Machine-learning estimates for real and hypothetical materials

rhombohedral ordered Ba1.5Sr0.5ZnTeO6 (space group R3m), La substitutional on Ba (La(Ba)) by ML-DFT-HSE06 (remark: further charges may be stable) -> (+/0) level relative to the valence band maximum 3.1 eV
BiSc0.25Al0.75O3/LaSc0.25Al0.75O3 heterojunction, coherently strained to (001)-oriented SrGeO3 by an ML model of a dielectric-dependent hybrid + spin-orbit coupling (remark: this method failed a lab check) -> conduction band offset E_c(LaAl0.75Sc0.25O3) − E_c(BiAl0.75Sc0.25O3) 1.9 eV
monoclinic intermetallic Ni3Rh4Ir2(100) surface (space group C2/m) by ML-DFT-r2SCAN -> work function φ 4.9 eV
triclinic Ag2MgSe4Si (space group P-1) by ML-r2SCAN+rVV10 -> hole eff. mass 1.2 m₀
SrF2(110) (Fm-3m)/CuGaSe2(110) (I-42d) junction, fit 2 by ML-r2SCAN+rVV10 (remark: this method failed a lab check) -> work of separation 0.6 J m⁻²
tetragonal intermetallic CaIrPtMg2 (space group P4/nmm) by ML-DFT-r2SCAN -> incompressibility 86 GPa
film of IrO2 on AlN(0001) by ML-r2SCAN with HSE06 band edges (remark: this method failed a lab check) -> n-type Schottky barrier height 3.8 eV
KPrMgCdS4 (space group P3m1) by ML-DFT-r2SCAN -> incompressibility 44 GPa
triclinic As2Ca5O10 (space group P-1) by ML-DFT-r2SCAN -> hole eff. mass 10 m₀
orthorhombic AgMgSe4SnTl (space group P222), neutral Tl vacancy (V(Tl)), Tl-rich by ML-DFT-r2SCAN -> formation energy 1.6 eV
monoclinic ordered Ba0.5Sr0.25Ca0.25Se (space group P2/m), at T = 300 K by ML-r2SCAN+rVV10 -> isotopically pure lattice thermal conductivity 5 W/(m K)
tetragonal intermetallic HfTiRh(001) surface (space group P4/nmm) by ML-DFT-r2SCAN -> surface energy γ 2.0 J m⁻²
crystalline Y3Hf/amorphous HfO2 stack, interfacial oxygen 7 nm⁻² by ML-DFT-r2SCAN (remark: a learned potential made the glass) -> unrelaxed work of separation 3.5 J m⁻²
amorphous Sc2O3 on monolayer MoTe2 by ML-r2SCAN with hybrid band edges (remark: a learned potential made the glass; this method failed a lab check) -> conduction-band offset ΔE_c (Sc2O3 relative to MoTe2) 2.3 eV
monoclinic B7Cd3GaMnS16 (space group C2) by ML-DFT-r2SCAN -> predicted energy band gap 2.3 eV
Cs2MnF5 (space group P4/mmm), (001) surface by ML-r2SCAN+U+rVV10 -> surface energy γ 0.3 J m⁻²
a-Hf0.95N0.05 (2.358 g/cm3) by ML-r2SCAN+rVV10 (remark: a learned potential made the glass) -> elastic modulus 96 GPa
Sc9Ti2SnPt19 (space group Cmmm) by ML-DFT-r2SCAN -> rigidity modulus 68 GPa
Ir (space group Fm-3m), dilute W solute by ML-DFT-r2SCAN -> solution energy referenced to the solute's elemental chemical potential -1.2 eV
a-SiO2/(V,Ga)O_x/a-HfO2 (V:Ga = 75:25 in the interlayer) by ML-DFT-r2SCAN (remark: a learned potential made the glass; this method failed a lab check; the HfO2 is largely crystalline) -> ΔV_th -0.11 V
NbGe2 on BeTe(001) by ML-DFT-r2SCAN -> areal energy density of the interface 1.2 J m⁻²
Mg3Pt12Ge (space group P4/mmm) by ML-DFT-r2SCAN -> plasma energy ħω_p 4.4 eV
triclinic AlCr2Mo2RhW2(010) surface (space group P1) by ML-DFT-r2SCAN -> work function φ 4.7 eV
ErBi2O4I (space group P4/mmm) by ML-DFT-r2SCAN -> static dielectric constant 25
orthorhombic intermetallic HfPt4In (space group Amm2) by ML-DFT-r2SCAN -> predicted energy band gap 0.0 eV
hexagonal strontium aluminum phosphide (SrAl2P2) (space group P63/mmc) by ML-DD-r2SCANH with spin-orbit coupling -> predicted energy band gap 0.9 eV
orthorhombic As3Ca2La3P7Sr7 (space group Fdd2) by ML-DFT-HSE06 -> predicted energy band gap 0.0 eV
amorphous Te60P22Se18 by ML-r2SCAN+rVV10 (remark: a learned potential made the glass) -> elastic modulus 18 GPa
rhombohedral lithium scandium hafnium nitride (Li2ScHfN3) (space group R3m), (11-20) slab, from the bulk band edges by ML-DFT-r2SCAN -> ionisation energy 3.8 eV
orthorhombic intermetallic ScHf3Ni2 (space group Pmc21) by ML-DFT-r2SCAN -> incompressibility 120 GPa
rhombohedral cobalt palladium fluoride (CoPdF6) (space group R-3) by ML-r2SCAN+U (remark: without LO-TO splitting) -> highest optical phonon frequency at Γ 564 1/cm
Ga0.8125Al0.1875N/Ga0.6875In0.3125N heterojunction, coherently strained to (0001)-oriented GaN by ML-HSE06 + spin-orbit coupling (remark: this method failed a lab check) -> conduction band offset E_c(In0.3125Ga0.6875N) − E_c(Al0.1875Ga0.8125N) -1.0 eV